A fitted model's guesses (not first-principles results)

With ML-r2SCAN with HSE06 band edges, we obtain for a film of TiZn₂ on β-Ga₂O₃(-201) (remark: this method failed a lab check) an n-type barrier height of -0.20 eV.
Calculations on ScNiRhGe₃ in I4/mmm with ML-DFT-r2SCAN yield a compression modulus of 136 GPa.